Compound & Symmetry & System & Method & Surface energy [J/m^2] \\
\hline
Fe5CoPt4 & Pmmm & (012) surface & ML-r2SCAN meta-GGA & 2.09 \\
Hf$_3$N$_4$ & Pm-3m & (100) surface & ML-r2SCAN meta-GGA & 1.38 \\
Tc$_{10}$O$_{13}$ & C2/m & (100) surface & ML-DFT (PBEsol) & 1.14 \\
Fr2ZnCuF6 & Amm2 & (122) surface & ML-r2SCAN+rVV10 & 0.49 \\
Y$_2$SbSi$_6$N$_{11}$ & P4bm & (201) surface & ML-r2SCAN meta-GGA & 1.82 \\
LaRuIn5 & C2 & (11-1) surface & ML-r2SCAN meta-GGA & 0.92 \\
KLiNpTe3 & P21/m & (010) surface & ML-r2SCAN meta-GGA & 0.27 \\
LiTlI$_4$ & P2$_1$/c & (10-2) surface & ML-r2SCAN+rVV10 & 0.17 \\